Estimates for ideal, clean interfaces

Calculations on a film of cubic KMgF3 (100) on monoclinic Ga4GeO8 (20-1) with ML-predicted r2SCAN+rVV10 yield an ideal work of separation (W_sep) of 0.37 J m-2.
With ML-predicted r2SCAN+rVV10, we obtain for a film of orthorhombic InI (010) on tetragonal Ba3SiO5 (110) an ideal work of separation (W_sep) of 0.87 J m-2.
With ML-predicted r2SCAN+rVV10, we obtain for a film of L12 ThRh3 (111) on rhombohedral MgTiO3 (0001) (remark: this method failed a lab check: work of separation) an ideal work of separation (W_sep) of 1.55 J m-2.
With ML-predicted r2SCAN+rVV10, we obtain for a film of hexagonal InGaO3 (0001) on tetragonal AlInAs2 (112) [zincblende (110)] an ideal work of separation (W_sep) of 1.57 J m-2.
Calculations on a film of bcc Na (111) on cubic LaNi2 (111) with ML-predicted r2SCAN+rVV10 yield an ideal work of separation (W_sep) of 0.91 J m-2.
Calculations on the TiAl (101)–WSi2 (110) (molybdenum disilicide structure) interface with ML-predicted r2SCAN+rVV10 (remark: this method has passed no lab check, and failed one on pairs that react) yield a separation work of 3.71 J m-2.
Calculations on V(110) on NaTaO3(010) (orthorhombic perovskite structure) with ML-predicted r2SCAN+rVV10 (remark: this method failed a lab check: a work of adhesion's change between two substrates) yield a separation work of 1.23 J m-2.
With ML-predicted r2SCAN+rVV10, we obtain for a film of orthorhombic CoB (001) on rhombohedral BaTiF6 (01-12) (remark: this method failed a lab check: work of separation) an ideal work of separation (W_sep) of 0.74 J m-2.
With ML-predicted r2SCAN+rVV10, we obtain for a film of tetragonal SnO2 (110) on tetragonal LaOF (001) an ideal work of separation (W_sep) of 1.86 J m-2.
Calculations on a film of cubic ScAl3 (100) on cubic AuZn (110) with ML-predicted r2SCAN+rVV10 yield an ideal work of separation (W_sep) of 2.48 J m-2.
Calculations on P63/mmc Hf(0001) on Fd-3m YRh2(111) with ML-predicted r2SCAN+rVV10 yield an ideal work of separation (W_sep) of 3.71 J m-2.
Calculations on a film of orthorhombic RbO (011) on rhombohedral Sr2NBr (10-11) with ML-predicted r2SCAN+rVV10 yield an ideal work of separation (W_sep) of 0.29 J m-2.
Calculations on a film of orthorhombic CaZrO3 (010) on rhombohedral CaCN2 (11-20) with ML-predicted r2SCAN+rVV10 yield an ideal work of separation (W_sep) of 1.06 J m-2.
Calculations on Im-3m Ta(110) on P42/mnm SnO2(110) with ML-predicted r2SCAN+rVV10 (remark: this method failed a lab check: work of separation) yield an ideal work of separation (W_sep) of 3.18 J m-2.
With ML-predicted r2SCAN+rVV10, we obtain for a film of cubic BaSnO3 (110) on tetragonal AgInS2 (110) an ideal work of separation (W_sep) of 1.35 J m-2.
With ML-predicted r2SCAN+rVV10, we obtain for a film of orthorhombic NbB (111) on cubic TaC (100) an ideal work of separation (W_sep) of 3.06 J m-2.
Calculations on a film of hexagonal Ti2GaC (10-10) on TiO2 (110) (P4_2/mnm) with ML-predicted r2SCAN+rVV10 (remark: this method failed a lab check: work of separation) yield an ideal work of separation (W_sep) of 1.9 J m-2.
Calculations on a film of cubic SrHg (110) on tetragonal Bi2O2Se (103) with ML-predicted r2SCAN+rVV10 (remark: this method failed a lab check: work of separation) yield an ideal work of separation (W_sep) of 1.41 J m-2.
With ML-predicted r2SCAN+rVV10, we obtain for P4/mmm FePt(001) on P4/mmm Sr2Nb5O9(001) an ideal work of separation (W_sep) of 1.98 J m-2.
Calculations on the Ba (110)–Ti-terminated Ti2SC (0001) (211 MAX structure) interface with ML-predicted r2SCAN+rVV10 (remark: this method has passed no lab check, and failed one on pairs that react) yield a separation work of 1.68 J m-2.
With ML-predicted r2SCAN+rVV10, we obtain for Fm-3m NaBr(100) on Fm-3m Li2O(111) an ideal work of separation (W_sep) of 0.25 J m-2.
Calculations on a film of rhombohedral MoB2 (01-12) on hexagonal Ta2AlC (0001) with ML-predicted r2SCAN+rVV10 yield an ideal work of separation (W_sep) of 4.48 J m-2.
With ML-predicted r2SCAN+rVV10, we obtain for Ti(0001) on IrO2(110) (rutile structure) (remark: this method has passed no lab check, and failed one on pairs that react) a separation work of 6.88 J m-2.
Calculations on Pnma TiB(101) on R-3m TlBiTe2(0001) with ML-predicted r2SCAN+rVV10 (remark: this method failed a lab check: work of separation) yield an ideal work of separation (W_sep) of 2.28 J m-2.
Calculations on a film of rhombohedral ZnPdF6 (01-12) on orthorhombic La2TiO5 (001) with ML-predicted r2SCAN+rVV10 yield an ideal work of separation (W_sep) of 1.21 J m-2.
With ML-predicted r2SCAN+rVV10, we obtain for the Ti (0001)–GaPO4 (01−12) (berlinite structure) interface (remark: this method failed a lab check: a work of adhesion's change between two substrates) a separation work of 2.73 J m-2.
With ML-predicted r2SCAN+rVV10, we obtain for Fm-3m Al(100) on P63/mmc LaSeF(10-10) (remark: this method failed a lab check: work of separation) an ideal work of separation (W_sep) of 0.43 J m-2.
With ML-predicted r2SCAN+rVV10, we obtain for a film of tetragonal Sn (110) on cubic InP (110) (remark: this method failed a lab check: work of separation) an ideal work of separation (W_sep) of 0.86 J m-2.
Calculations on Pm-3m HfIr3(100) on Pna21 BiInO3(100) with ML-predicted r2SCAN+rVV10 (remark: this method failed a lab check: work of separation) yield an ideal work of separation (W_sep) of 2.68 J m-2.
Calculations on a film of trigonal TiSe2 (0001) on rhombohedral BaSiF6 (11-20) with ML-predicted r2SCAN+rVV10 (remark: this method failed a lab check: work of separation) yield an ideal work of separation (W_sep) of 0.21 J m-2.
With ML-predicted r2SCAN+rVV10, we obtain for a film of Heusler Co2FeSi (100) on orthorhombic CaTiO3 (010) (remark: this method failed a lab check: work of separation) an ideal work of separation (W_sep) of 2.69 J m-2.
With ML-predicted r2SCAN+rVV10, we obtain for a film of cubic ZrMo2 (111) on corundum-type Mg4Nb2O9 (0001) (remark: this method failed a lab check: work of separation) an ideal work of separation (W_sep) of 2.49 J m-2.